Values estimated by a neural network (not calculations):

We ran ML-DFT (r2SCAN) on Zr in Rh at 750 K and found that its free energy of grain boundary segregation is -0.54 eV.
We ran ML-DFT (r2SCAN) on the Cu(Ga) alloy at 800 K and found that its free energy of grain boundary segregation is -0.22 eV.
When the Cu(As) alloy at 450 K is calculated with ML-DFT (r2SCAN), the free energy of grain boundary segregation is -0.63 eV.
When the Rh(Sb) alloy at 400 K is calculated with ML-DFT (r2SCAN), the free energy of grain boundary segregation is -0.72 eV.
When the Ag(La) alloy at 850 K is calculated with ML-DFT (r2SCAN), the free energy of grain boundary segregation is -0.88 eV.
When the Ni(Au) alloy at 650 K is calculated with ML-DFT (r2SCAN), the free energy of grain boundary segregation is -0.61 eV.
When the Cu(Te) alloy at 500 K is calculated with ML-DFT (r2SCAN), the free energy of grain boundary segregation is -0.96 eV.
We ran ML-DFT (r2SCAN) on the Ru(Ta) alloy at 600 K and found that its free energy of grain boundary segregation is -0.26 eV.